crystal & theory & remark & density ρ [g/cm³] \\
\hline
amorphous silicon phosphorus zirconium oxide (Si$_{0.55}$P$_{0.28}$Zr$_{0.17}$O$_{2.14}$) & ML-r²SCAN+rVV10 & a learned potential made the glass & 2.73 \\
amorphous Bi78Pb17Ti5 oxide & ML-r²SCAN+rVV10 & a learned potential made the glass & 8.14 \\
a-Se-Sb-Ge (27 at.% Sb and 13 at.% Ge, balance Se) & ML-r²SCAN+rVV10 & a learned potential made the glass & 4.87 \\
amorphous tin germanium indium oxide (Sn$_{0.64}$Ge$_{0.23}$In$_{0.13}$O$_{1.935}$) & ML-r²SCAN+rVV10 & a learned potential made the glass & 6.15 \\
amorphous Co-Ta-Al alloy (24 at.% Ta and 10 at.% Al, balance Co) & ML-r2SCAN & a learned potential made the glass & 11.12 \\
amorphous aluminum titanium oxide (Al$_{0.74}$Ti$_{0.26}$O$_{1.63}$) & ML-r²SCAN+rVV10 & a learned potential made the glass & 3.41 \\
a-Te-Ge-S (29 at.% Ge and 4 at.% S, balance Te) & ML-r²SCAN+rVV10 & a learned potential made the glass & 5.28 \\
a-IGZO (In:Zn:Ga = 68:20:12) & ML-r²SCAN+rVV10 & a learned potential made the glass & 6.52 \\
amorphous hafnium aluminum lanthanum oxide (Hf$_{0.51}$Al$_{0.36}$La$_{0.13}$O$_{1.755}$) & ML-r²SCAN+rVV10 & a learned potential made the glass & 7.16 \\
a-Sn-Zr-Si-Hf-O (cation ratio Sn:Zr:Si:Hf = 49:25:15:11) & ML-r²SCAN+rVV10 & a learned potential made the glass & 5.98 \\
a-SiCaYON (30.3 at.% Si, 4.5 at.% Ca, 2.6 at.% Y, 50.1 at.% O and 12.5 at.% N) & ML-r²SCAN+rVV10 & a learned potential made the glass & 2.77 \\
a-ITO (Sn:In = 74:26) & ML-r²SCAN+rVV10 & a learned potential made the glass & 6.67 \\
a-BaPbON (30 at.% Ba, 23.5 at.% Pb, 32.6 at.% O and 14 at.% N) & ML-r²SCAN+rVV10 & a learned potential made the glass & 6.38 \\
amorphous Si29Ge48Se19Te4 & ML-r²SCAN+rVV10 & a learned potential made the glass & 4.40 \\
amorphous zirconium zinc tungsten oxide (Zr$_{0.5}$Zn$_{0.32}$W$_{0.18}$O$_{1.86}$) & ML-r²SCAN+rVV10 & a learned potential made the glass & 5.87 \\
a-Te-Ge-Se (27 at.% Ge and 8 at.% Se, balance Te) & ML-r²SCAN+rVV10 & a learned potential made the glass & 5.29 \\
amorphous lanthanum aluminum zirconium hafnium oxide (La$_{0.66}$Al$_{0.17}$Zr$_{0.09}$Hf$_{0.08}$O$_{1.585}$) & ML-r²SCAN+rVV10 & a learned potential made the glass & 6.05 \\
amorphous Co-Fe-B alloy (26 at.% Fe and 6 at.% B, balance Co) & ML-r2SCAN & a learned potential made the glass & 8.39 \\
amorphous Ta58Ba23Si19 oxide & ML-r²SCAN+rVV10 & a learned potential made the glass & 6.32 \\
amorphous tantalum hafnium lanthanum silicon oxide (Ta$_{0.66}$Hf$_{0.14}$La$_{0.13}$Si$_{0.07}$O$_{2.265}$) & ML-r²SCAN+rVV10 & a learned potential made the glass & 7.36 \\
amorphous tantalum boron potassium oxide (Ta$_{0.63}$B$_{0.32}$K$_{0.05}$O$_{2.08}$) & ML-r²SCAN+rVV10 & a learned potential made the glass & 5.98 \\
a-HfSiAlON (24.6 at.% Hf, 10.2 at.% Si, 3 at.% Al, 38.6 at.% O and 23.6 at.% N) & ML-r²SCAN+rVV10 & a learned potential made the glass & 7.70 \\
a-Se-As-Sn (18 at.% As and 16 at.% Sn, balance Se) & ML-r²SCAN+rVV10 & a learned potential made the glass & 4.68 \\
amorphous silicon boron phosphorus zirconium oxide (Si$_{0.55}$B$_{0.22}$P$_{0.18}$Zr$_{0.05}$O$_{1.98}$) & ML-r²SCAN+rVV10 & a learned potential made the glass & 2.33 \\